# Output of a DFT surrogate for real and hypothetical materials (not simulated directly)

## LaScTe2S [Cmc21]
ML-HSE results
estimated electronic band gap: 0.97 eV